Values estimated by a neural network for known or invented materials.

crystal; method; remark; valence band offset of the first layer with respect to the second layer [eV]
β-(Al0.375Ga0.625)2O3/β-Al1.25In0.25Ga0.5O3 on β-Ga2O3(001); an ML model of a dielectric-dependent hybrid with spin–orbit coupling; this method failed a lab check; 0.16